1. Pb0.46La0.39Bi0.15O1.27 glass: ML-r²SCAN+rVV10 (remark: a learned potential made the glass) formation energy -2.21 eV/atom
2. CuK4Si2O7 (space group P-1, No. 2): ML-r²SCAN and HSE06 electronic permittivity 2.49
3. Sr0.5Ca0.5SnO3/SrZr0.75Sn0.25O3, coherently strained to (001)-oriented LaAl0.25Sc0.75O3: an ML model of a dielectric-dependent hybrid + spin-orbit coupling (remark: this method failed a lab check) electron barrier from the first layer into the second 1.86 eV
4. amorphous Ca50Ta50 oxide: ML-r²SCAN with HSE06's shift (remark: a learned potential made the glass; this method failed a lab check) estimated Tauc gap 5.12 eV
5. Ag2Se2O7 (space group P-1), (102) surface: ML-r²SCAN adsorption energy of CO by r2SCAN -0.70 eV
6. PuAm6Mn4Rh3O26 (space group P4mm): ML-r²SCAN+U shear modulus 82 GPa
7. Ti3Ba4O10 (space group Fmm2, No. 42), K interstitial: an ML model of the study of a defect (r²SCAN, against HSE06's band edges, with one trapped carrier's self-interaction removed) (remark: further charges may be stable) defect's formation energy in mid-gap, under the growth that favours it 2.84 eV
8. Pb5Bi4Ge2Te11S2 (space group P-1): ML-r²SCAN shear modulus 15.6 GPa